Machine-learning estimates, not calculations

Q: What does surrogate r2SCAN+rVV10 give for MgCu2-type ZrW2(100) with a face-centered cubic Al(111) overlayer?
A: The work of separation is 4.63 J/m².

Task: estimate the surrogate r2SCAN+rVV10 result for rhombohedral La2GeI2(0001) with a CsCl-type TbMg(100) overlayer (remark: this method failed a lab check: work of separation).
Answer: work of separation 0.93 J/m²

Q: What does surrogate r2SCAN+rVV10 give for C2/c BiVO4(110) on I-42d CuPN2(110)?
A: The work of separation is 0.76 J/m².

Q: What does surrogate r2SCAN+rVV10 give for orthorhombic NiGe(101) with a rhombohedral Pt2Te3(0001) overlayer?
A: The work of separation is 1.28 J/m².

Task: estimate the surrogate r2SCAN+rVV10 result for Cmmm Nb5B6(010) on Fm-3m YSe(100).
Answer: work of separation 2.03 J/m²

Task: estimate the surrogate r2SCAN+rVV10 result for cubic GaN(100) with a cubic HfRu(110) overlayer (remark: this method failed a lab check: work of separation).
Answer: work of separation 4.9 J/m²

Task: estimate the surrogate r2SCAN+rVV10 result for Be(0001) bonded to ZrO2(001) (baddeleyite structure) (remark: this method failed a lab check: a work of adhesion's change between two substrates).
Answer: work of separation 1.56 J/m²

Task: estimate the surrogate r2SCAN+rVV10 result for Cmmm BiTi8O7(010) on Fm-3m BaF2(111) (remark: this method failed a lab check: work of separation).
Answer: work of separation 0.87 J/m²